ML-DFT (r2SCAN) gives orthorhombic NbV₃Co₃CuAg₄ in Amm2 a plasma energy of 2.5 eV.
ML-r2SCAN, from the Fermi surface gives tetragonal MgRu₄B₄ in I4₁/acd a mean intraband plasma frequency of 2.4 eV.
ML-DFT (r2SCAN) predicts that rhombohedral Sc₃Ni₇Ga₂ in R-3m has a plasma energy of 3.1 eV.
ML-DFT (r2SCAN) predicts that orthorhombic Ca₃Ga₃Co₈Pt₂Rh₁₁ in Amm2 has a plasma energy of 3.1 eV.
ML-DFT (r2SCAN) gives Hf5Mn4Cu in P4/mmm a plasma energy of 3.2 eV.
ML-DFT (r2SCAN) gives monoclinic Zr₂Au₃Fe in C2/m a plasma energy of 2.7 eV.
ML-DFT (r2SCAN) predicts that tetragonal VRh₃Pt₂ in I4/mmm has a plasma energy of 5.4 eV.
ML-DFT (r2SCAN) gives YPt5Al in P4/mmm a plasma energy of 4.8 eV.
ML-r2SCAN, from the Fermi surface gives rhombohedral HfTaC₂ in R-3m a mean intraband plasma frequency of 6.4 eV.
ML-DFT (r2SCAN) predicts that ScV3 in Fm-3m has a plasma energy of 3.1 eV.
ML-DFT (r2SCAN) gives rhombohedral Mg₃Pb₂ in R-3c a plasma energy of 3.6 eV.
ML-r2SCAN+rVV10 gives rhombohedral Ti₃Mn₄SnSe₁₆ in R-3m a plasma energy of 1.4 eV.
ML-DFT (r2SCAN) gives Fe2NiAl in P4/mmm a plasma energy of 5.2 eV.
ML-DFT (r2SCAN) predicts that orthorhombic TiMn₅Co₆ in Immm has a plasma energy of 2.9 eV.
ML-DFT (r2SCAN) gives orthorhombic ZrNb₃Zn₄ in Pmmm a plasma energy of 3.8 eV.
ML-DFT (r2SCAN) gives trigonal Y₂Au₃Sn in P31m a plasma energy of 3.2 eV.